Surrogate-model predictions

| Compound | Space group | Case | Functional | Result |
|---|---|---|---|---|
| anatase TiO2 | I41/amd | Ba on Ti's site next to Ge on Ti's site | estimated HSE06 | binding energy for E_F pinned at the conduction band's bottom 0.19 eV |
| wurtzite AlN | P63mc | single As atom replacing N immediately neighbouring Ca occupying one Al site | estimated HSE06 | energy gain upon As_N(+2) + Ca_Al(+1) → As_N–Ca_Al(+3) 2.43 eV |
| wurtzite BeO | - | nearest-neighbor pair of interstitial Li and Ba on the Be site | ML-estimated HSE06 | binding energy for E_F pinned at the valence band's top -0.59 eV |
| monoclinic ZrO2 | - | nearest-neighbor pair of a Cu_i interstitial and sulfur in place of one oxygen atom | ML-predicted HSE06 | binding energy (positive if they attract) (Fermi level at the host's own trapped hole's level) -2.13 eV |
| diamond-cubic Ge | Fd-3m | single F atom replacing Ge paired with In on the Ge sublattice at nearest-neighbour distance | surrogate HSE06 | binding energy (positive if they attract) (F_Ge(+2) + In_Ge(-1) → F_Ge–In_Ge(+1)) 1.69 eV |
| HfZrO4 | Pc | extra Na atom between lattice sites with Ti at a site normally held by Hf as its nearest neighbour, an ordered alloy | ML-HSE06 | binding energy of the pair in charge state +1 0.35 eV |
| baddeleyite-type hafnia | - | Co interstitial defect complexed with a vanadium interstitial defect | estimated HSE06 | complex binding energy (Coᵢ[0] + vanadiumᵢ[0] → (Coᵢ-vanadiumᵢ)[0], energy released on pairing) 0.57 eV |
| hafnon (HfSiO4) | - | Al on Si's site next to Mg on Si's site | ML-predicted HSE06 | binding energy of the +2 complex 0.6 eV |
| c-BN | - | I_N substitutional defect as a nearest neighbour of a vacancy left by a missing B atom | surrogate HSE06 | binding energy (positive if they attract) (I_N(+2) + v_B(-3) → I_N–v_B(-1)) 6.18 eV |
| rutile SnO2 | - | nearest-neighbor pair of interstitial sodium and substitutional carbon on the tin sublattice | ML-estimated HSE06 | binding energy (positive if they attract) (Fermi level at the conduction band's bottom) 0.8 eV |
| rock-salt MgO | - | complex of substitutional Na on the Mg sublattice and a Cl atom at an interstitial site | ML-HSE06 | binding energy (positive if they attract) (Na_Mg(-1) + Cl_i(-1) → Na_Mg–Cl_i(-2)) 0.02 eV |
| quartz-type GeO2 | - | K interstitial as a nearest neighbour of a single P atom replacing Ge | estimated HSE06 | stabilization energy of the pair in P_Ge(+1) + K_i(-1) → P_Ge–K_i(0) 1.81 eV |